Rough figures, taken from calculations and perturbed at random.

With the approximate r²SCAN+rVV10 functional, the ideal work of separation for AgMg(110) on Si-ended Ti3SiC2(0001) (312 MAX structure) works out to about 2.0 J/m2.
Note on a film of BaGeF6 (01-12) on rhombohedral BaTiO3 (11-20): ideal work of separation with approximate r²SCAN+rVV10 is 1.49 J/m2.
The value we adopt for the approximate r²SCAN+rVV10 ideal work of separation of a film of Al4C3 (0001) on ScAl3N4 (010) [wurtzite (11-20)] is about 1.50 J/m2.
With the approximate r²SCAN+rVV10 functional, the ideal work of separation for Ni(111) on Al2SiO5(001) (andalusite structure) (remark: this method failed a lab check: a work of adhesion's change between two substrates) works out to about 1.10 J/m2.
Density functional theory with approximate r²SCAN+rVV10 puts the ideal work of separation for Cu (001) bonded to LaAlO3 (10−10) (remark: this method failed a lab check: a work of adhesion's change between two substrates) at about 1.1 J/m2.
Evaluating the ideal work of separation for Li (110) bonded to NiSi (111) (remark: this method failed its lab check) with approximate r²SCAN+rVV10 gives 2.3 J/m2.
For Tl (0001) bonded to rutile-structured TiO2 (101) (remark: this method failed a lab check: a work of adhesion's change between two substrates), the ideal work of separation at the approximate r²SCAN+rVV10 level of theory is 0.9 J/m2.
For the ideal work of separation of P4/mmm Sr2Nb5O9(001) on F-43m CdS(100) (remark: this method failed a lab check: work of separation), approximate r²SCAN+rVV10 yields about 0.6 J/m2.
The approximate r²SCAN+rVV10 result for the ideal work of separation of Ni (111) bonded to SrO (001) (remark: this method failed a lab check: a work of adhesion's change between two substrates) is about 0.71 J/m2.
The ideal work of separation for a film of Cr5B3 (112) on Fe (110), according to approximate r²SCAN+rVV10, is 5.95 J/m2.
Density functional theory with approximate r²SCAN+rVV10 puts the ideal work of separation for a film of CoCr2O4 (111) on RbErO2 (0001) at 0.04 J/m2.
For Zr(0001) on Ta2Si(101) (CuAl2 structure) (remark: this method failed its lab check), the ideal work of separation expected from approximate r²SCAN+rVV10 is 3.92 J/m2.
